Estimated by a model fitted to DFT

1. monoclinic HfO2, Ti_Hf-H_i pair: ML-HSE06 complex binding energy for total charge 0 0.57 eV